Machine-learning estimates (not first-principles results)

| Crystal | Symmetry | System | Theory | Remark | Result |
|---|---|---|---|---|---|
| thorium zirconium oxide (ThZr2O6) | No. 162 | - | ML-r2SCAN, quasi-harmonic to first order | - | mean linear thermal expansion at 300 K by r2SCAN 5.1 10⁻⁶/K |
| La3VO(CO3)(O2)2 | No. 173 | - | ML-r2SCAN meta-GGA | - | static permittivity 15.3 |
| Cd3Au6Se8S4 | No. 88 | - | ML-r2SCAN+rVV10 | - | energy of formation -0.22 eV per atom |
| amorphous SiO2/HfO2 with an oxide layer of 75% Ga and 25% Mo | - | - | ML-r2SCAN meta-GGA | a learned potential made the glass; this method failed a lab check; the HfO2 is largely crystalline | threshold shift 0.092 V |
| SrPoO3 | No. 19 | - | ML-HSE06 hybrid DFT | - | electronic permittivity 4.28 |
| Al2PI2Br | I-4 | Te on I's site | an ML model of the study of a defect (r2SCAN, against HSE06's band edges) | further charges may be stable | defect's formation energy in mid-gap, under the growth that favours it 0.72 eV |
| Co (0001) in contact with NaF (001) | - | - | ML-r2SCAN+rVV10 with HSE06 band edges | - | electron barrier 4.14 eV |
| GeSe (100) with a Ba2ZnBi2 (010) overlayer | - | - | ML-r2SCAN+rVV10 with HSE06 band edges | - | valence offset (film less substrate) 1.10 eV |